SrCeP2 in I41/amd was studied in ML-r2SCAN+rVV10, where its static dielectric constant κ equals 30.4.
Within ML-r2SCANh, Y2NbCrO8 in P2/c is found to have a static dielectric constant κ of 23.3.
Within ML-r²SCAN, scheelite-type SmAsO4 is found to have a static dielectric constant κ of 12.1.
CaTiN2 in Ibca was studied in ML-r²SCAN, where its static dielectric constant κ equals 30.9.
Within ML-PBEsol+U, Sc7V9O24 in P1 is found to have a static dielectric constant κ of 16.8.
Within ML-r2SCAN+U and PBEsol+U, In2NiAg6Bi4S13 in R-3 is found to have a static dielectric constant κ of 49.4.
Within ML-r2SCAN and r2SCAN+rVV10, La2TeSeCl2 in P4/nmm is found to have a static dielectric constant κ of 16.2.
Within ML-r²SCAN, LaSmO3 in R-3 is found to have a static dielectric constant κ of 18.9.
Within ML-r2SCAN and HSE06, ScIn(AsO4)2 in I-4m2 is found to have a static dielectric constant κ of 11.5.
Within ML-r²SCAN, Na2B10H10 in P6422 is found to have a static dielectric constant κ of 4.42.
LiZn2GaSe4 in I-42m was studied in ML-HSEsol, where its static dielectric constant κ equals 8.5.
Within ML-r2SCAN+rVV10, Sc4SbP3S12 in P-1 is found to have a static dielectric constant κ of 14.6.